Output of a DFT surrogate (not simulated directly)

- trigonal Ga2K2O7Sb2 in P-3m1, trigonal: ML-r²SCAN electron effective mass 0.79 m_0
- cubic BaCd3F8 in Pm-3m, cubic: ML-r²SCAN electron effective mass 0.46 m_0
- CaAg2NpBr8 in P2/m: ML-r²SCAN+rVV10 electron effective mass 15.9 m_0
- rhombohedral O8Rb3SnTl3 in R-3m, rhombohedral: ML-r²SCAN electron effective mass 0.35 m_0
- orthorhombic BaF4OSi in Pbcm, orthorhombic: ML-r²SCAN electron effective mass 0.52 m_0
- tetragonal AcNaSSe in P4/nmm, tetragonal: ML-r²SCAN electron effective mass 0.50 m_0
- RaIn2O4 in P21/m: ML-r²SCAN electron effective mass 0.30 m_0
- PbZn(BO3)2 in R-3: ML-r²SCAN+rVV10 electron effective mass 0.63 m_0
- trigonal Cl6CsGeY in P312, trigonal: ML-r²SCAN+rVV10 electron effective mass 2.8 m_0
- orthorhombic Cs2MgS4Zr in Fddd, orthorhombic: ML-r²SCAN+rVV10 electron effective mass 1.45 m_0
- monoclinic Na2Nd2O6Pt in C2, monoclinic: ML-r²SCAN electron effective mass 3.0 m_0
- rhombohedral Br3I3NbTl in R3, rhombohedral: ML-r²SCAN+rVV10 electron effective mass 1.68 m_0
- BaCaBr4 in C2/c: ML-r²SCAN+rVV10 electron effective mass 0.72 m_0
- triclinic HPRb in P1, triclinic: ML-r²SCAN+rVV10 electron effective mass 0.57 m_0
- orthorhombic Ga2Nb2O7 in Cmc2_1, orthorhombic: ML-r²SCAN electron effective mass 2.21 m_0
- hexagonal AsCl2HgKO3 in P6_3/mmc, hexagonal: ML-r²SCAN+rVV10 electron effective mass 0.58 m_0
- Hg(BrO3)(OH) in Cm: ML-r²SCAN+rVV10 electron effective mass 0.77 m_0
- orthorhombic CaO6Sb2 in Pnma, orthorhombic, carriers: electrons: ML-HSE06 with spin-orbit coupling where it matters, over all directions electron effective mass 0.37 m_0
- rhombohedral Al4B2MnO10 in R3, rhombohedral: ML-r²SCAN+U electron effective mass 0.95 m_0
- triclinic GeMg23N16 in P1, triclinic: ML-r²SCAN electron effective mass 0.42 m_0
- NaYOsH6 in F-43m: ML-r²SCAN electron effective mass 0.73 m_0
- hexagonal BaCaNi2O6 in P-6m2, hexagonal: ML-r²SCAN+U electron effective mass 2.33 m_0
- monoclinic C14H10SnN6O4 in Cc, monoclinic: ML-r²SCAN+rVV10 electron effective mass 8.2 m_0
- MgBe2O3 in Cc: ML-r²SCAN electron effective mass 0.50 m_0
- PdGe2O6 in P42/mnm: ML-r²SCAN electron effective mass 0.66 m_0
- Ce3SbTe6 in Pmc21: ML-r²SCAN electron effective mass 1.17 m_0
- Nd3HoO6 in R-3: ML-r²SCAN electron effective mass 0.51 m_0
- monoclinic AuB3Mo6O15 in P2/m, monoclinic: ML-r²SCAN electron effective mass 5.7 m_0
- trigonal Br7PoTa3 in P3m1, trigonal: ML-r²SCAN+rVV10 electron effective mass 2.24 m_0
- rhombohedral O28Tc3Ti5Y8 in R-3m, rhombohedral: ML-r²SCAN+U electron effective mass 3.3 m_0
- orthorhombic Al2Br8KRb in Pbcm, orthorhombic: ML-r²SCAN+rVV10 electron effective mass 0.38 m_0
- RbMgUBr6 in P-31c: ML-r²SCAN+U+rVV10 electron effective mass 8.2 m_0